Calculated results with some random noise added

Formula & Space group & Case & Method & Remark & Result \\
\hline
rhombohedral LaAlO3 & - & oxygen vacancy paired with the oxygen vacancy & approximate HSE06 & - & thermodynamic +1/0 level above the valence band 3.94 eV \\
polar orthorhombic HfO2 & - & titanium replacing a hafnium atom paired with an oxygen interstitial & approximate HSE06 & - & binding energy for Ti_Hf(-2) + O_i(-2) → Ti_Hf–O_i(-4) -0.44 eV \\
diamond cubic Si & - & antimony atom occupying a silicon site beside sulfur at a silicon site & approximate HSE06 & - & binding energy at E_F = mid-gap 0.85 eV \\
wurtzite GaN & P63mc & first-neighbour pair formed by Al on the Ga sublattice and an empty Ga lattice site & approximate HSE06 & - & fixed-charge binding energy (q = -1) 0.3 eV \\
Al2O3 & C2/m & migration of interstitial Sb, θ-phase, charge +5 & approximate r2SCAN & - & diffusion barrier (along [0 1 0]) 2.67 eV \\
cubic diamond (C) & - & first-neighbour pair formed by Be on the C sublattice and Be occupying one C site & approximate HSE06 & - & transition level below conduction band (+1/0) 4.95 eV \\
TaN & - & N-site As with an adjacent N vacancy, WC-type & approximate r2SCAN & - & kinetic barrier to long-range diffusion (within the (0 0 1) plane) 5.24 eV \\
sinoite (Si2N2O) & - & extra H atom between lattice sites in the first coordination shell of the O_N substitutional defect & approximate HSE06 & the host may rearrange around O_N–H_i(-2) & pair binding energy (O_N(-1) + H_i(-1) → O_N–H_i(-2)) 0.56 eV \\
α-quartz SiO2 & - & interstitially diffusing As [+1], unpaired electrons: 2 & approximate r2SCAN & The lowest form's or the saddle's largest moves, in the smaller cell and then in HSE06, add up to over 0.8 Å, so HSE06's value is less sure & migration enthalpy (along [0 0 1]) 0.15 eV \\
quartz-type GeO2 & - & missing O atom beside Y substituting for Ge & approximate HSE06 & a lower state of Y_Ge–v_O(+2) may be missing; Y_Ge can rearrange into a lower defect; the host may rearrange around Y_Ge(+2); a lower state of Y_Ge(+2) may be missing & binding energy (Fermi level at the host's own trapped hole's level) 0.19 eV \\
ZnTe & F-43m & Si migration by the interstitial mechanism, zinc-blende, charge 0 & approximate HSE06 & - & energy barrier for diffusion (excluding formation) (in all three dimensions) 0.63 eV \\
monoclinic ZrO2 & P21/c & Ga on Zr's site next to Ga on Zr's site & approximate HSE06 & - & complex binding energy with E_F at the conduction band's bottom 0.13 eV \\
AlN & P63mc & S atom at an interstitial site with charge -2, wurtzite & approximate HSE06 & r2SCAN's barrier changed by +0.35 eV from the smaller supercell to the larger, so it may not be converged in the cell's size & hopping barrier for long-range diffusion (within the (0 0 1) plane) 0.63 eV \\
CaF2 & - & Be interstitial in charge state +2, fluorite-type & approximate r2SCAN & - & activation energy for migration (in all three dimensions) 0.63 eV \\
α-Ge & - & In on the Ge sublattice next to the C-on-Ge substitution & approximate HSE06 & - & neutral complex dissociation energy 0.64 eV \\
c-In2O3 & - & Si_In-Sn_In pair & approximate HSE06 & - & binding energy (positive if they attract) (between neutral defects) -0.34 eV \\